1. Au4In3Al (I4/mmm): ML-DFT-r2SCAN imaginary part of the dielectric constant due to interband transitions at 0.5 eV 81
2. TaIr6Ga (Fm-3m): ML-DFT-r2SCAN imaginary part of the dielectric constant due to interband transitions at 0.5 eV 44.9
3. NbNiPd (C2/m): ML-DFT-r2SCAN imaginary part of the dielectric constant due to interband transitions at 0.5 eV 41.2
4. CaPt2Al5 (Immm): ML-DFT-r2SCAN imaginary part of the dielectric constant due to interband transitions at 0.5 eV 36.6
5. CaMgAl2 (Amm2): ML-DFT-r2SCAN imaginary part of the dielectric constant due to interband transitions at 0.5 eV 45.1
6. La2Mn5Cu2 (P4/mmm): ML-DFT-r2SCAN imaginary part of the dielectric constant due to interband transitions at 0.5 eV 65
7. Mg3Ag6In (P21/m): ML-DFT-r2SCAN imaginary part of the dielectric constant due to interband transitions at 0.5 eV 106
8. Ta8Cr7Ga (R-3m): ML-DFT-r2SCAN imaginary part of the dielectric constant due to interband transitions at 0.5 eV 84
9. Sc3Sb12Sn (P4/mmm): ML-DFT-r2SCAN imaginary part of the dielectric constant due to interband transitions at 0.5 eV 128
10. Cu12P5 (I4/m): ML-DFT-r2SCAN imaginary part of the dielectric constant due to interband transitions at 0.5 eV 40.8
11. Ag4Zn8Sn (I4/mmm): ML-DFT-r2SCAN imaginary part of the dielectric constant due to interband transitions at 0.5 eV 143
12. CaMg4Co4Cu6Ge8 (F-43m): ML-DFT-r2SCAN imaginary part of the dielectric constant due to interband transitions at 0.5 eV 75
13. Mo4Cr3 (P6/mmm): ML-DFT-r2SCAN imaginary part of the dielectric constant due to interband transitions at 0.5 eV 120
14. Ca2MgZn2 (Fm-3m): ML-DFT-r2SCAN imaginary part of the dielectric constant due to interband transitions at 0.5 eV 86
15. Er5Hf3GeSb4 (Immm): ML-DFT-r2SCAN imaginary part of the dielectric constant due to interband transitions at 0.5 eV 39.7
16. Sn3Ag3Ir (Cmcm): ML-DFT-r2SCAN imaginary part of the dielectric constant due to interband transitions at 0.5 eV 82
17. Mg6PdBi2 (P-62m): ML-DFT-r2SCAN imaginary part of the dielectric constant due to interband transitions at 0.5 eV 27.2
18. Lu4Pa4Ga6SnAs (P1): ML-DFT-r2SCAN imaginary part of the dielectric constant due to interband transitions at 0.5 eV 51
19. C2AuIn2 (P4/mbm): ML-DFT-r2SCAN imaginary part of the dielectric constant due to interband transitions at 0.5 eV 25.3
20. BaLaIn5 (P4/mmm): ML-DFT-r2SCAN imaginary part of the dielectric constant due to interband transitions at 0.5 eV 62
21. AuCu3-type TmIn3: ML-DFT-r2SCAN imaginary part of the dielectric constant due to interband transitions at 0.5 eV 38.9
22. SrRu3 (P4/mmm): ML-DFT-r2SCAN imaginary part of the dielectric constant due to interband transitions at 0.5 eV 38.4
23. Sc2TiSnPt4 (P4_2/mmc): ML-DFT-r2SCAN imaginary part of the dielectric constant due to interband transitions at 0.5 eV 66
24. Ag4Au3As (C222): ML-DFT-r2SCAN imaginary part of the dielectric constant due to interband transitions at 0.5 eV 72